# Machine-learning estimates for materials that may not exist

With ML-DFT-r2SCAN, we obtain for the interface between largely disordered MoNb and Al2O3, with 7 interfacial O atoms per nm² (remark: a learned potential made the glass; this method failed a lab check) an effective work function of 4.67 eV.
Calculations on Be7Sb4S4O8 [C2/c] with ML-DFT-HSE06 yield an electronic permittivity of 5.30.
With ML-r²SCAN+U on a learned potential's paths, we obtain for migration of the O vacancy in Sr2CuO2Se [P4/mmm] (ion charge: -2, path: the easiest) a migration barrier of 0.83 eV.
With ML-DFT-r2SCAN, we obtain for BiPtRhIrO6 [Cccm] a formation energy of -0.89 eV/atom.
Calculations on WMn4Ni8Hg8 [P4/m] with ML-DFT-r2SCAN yield a predicted band gap of 0.00 eV.
Calculations on amorphous Si21.9P3.9La3.6Ta3.3O67.3 with ML-DFT-r2SCAN (remark: a learned potential made the glass) yield a static dielectric constant of 6.23.
Calculations on BeZnGa2As2Te2 [I-4] with ML-DFT-r2SCAN yield a shear modulus of 38.8 GPa.
With ML-DFT-r2SCAN, we obtain for ordered Ba0.25Sr1.75TiCdO6 [P2_1/c] a mean electron effective mass of 2.31 m_e.
Calculations on the (211) surface of pyrochlore-type In2Pd2O7 with ML-r²SCAN+rVV10 yield a surface energy of 2.26 J/m2.
Calculations on a GaO2H(100) [Pnma]/Dy(0001) [P6_3/mmc] stack with ML-r²SCAN+rVV10 (remark: this method failed a lab check) yield a work of separation of 2.91 J/m².
Calculations on BaMn3S4 [P2/c] with ML-r²SCAN+rVV10 yield a shear modulus of 21.7 GPa.
With ML-DFT-r2SCAN, we obtain for SrLa8Cd4Pd13Ru [Im-3m] a plasma frequency of 2.98 eV.
With ML-r²SCAN+rVV10, we obtain for amorphous Fe78P22 oxynitride with 34% N (remark: a learned potential made the glass) a Young's modulus of 106 GPa.
With an ML model of a dielectric-dependent hybrid + spin-orbit coupling, we obtain for the β-Al0.75Ga1.25O3/β-Al0.5Y1.5O3 interface (substrate: β-Al0.5Ga1.5O3(001)) (remark: this method failed a lab check) an electron barrier from the first layer into the second of 1.27 eV.
With ML-DFT-PBEsol, we obtain for FeCa4 [I4/m] a phonon-limited resistivity at 300 K of 32.7 μΩ cm.
With ML-DFT-HSE06, we obtain for Ge6H10N8O5 [P6/mmm] a predicted band gap of 4.34 eV.